monoclinic Ti2Cu4Ag5Au5 in #6 by ML-DFT-r2SCAN -> ε2 at 633 nm 24
cubic LaMg16C12 in #217 by ML-DFT-r2SCAN -> ε2 at 633 nm 7
triclinic Hf5P2 in #2 by ML-DFT-r2SCAN -> ε2 at 633 nm 21
orthorhombic FeGaGe in #70 by ML-DFT-r2SCAN -> ε2 at 633 nm 23
tetragonal Y2Ir4CuIn3 in #115 by ML-DFT-r2SCAN -> ε2 at 633 nm 22
Hf3Ti3Al2 in Pmmm by ML-DFT-r2SCAN -> ε2 at 633 nm 24
orthorhombic HfNbIr in #74 by ML-DFT-r2SCAN -> ε2 at 633 nm 29
tetragonal Sc8Ag4Pd3Au in #139 by ML-DFT-r2SCAN -> ε2 at 633 nm 6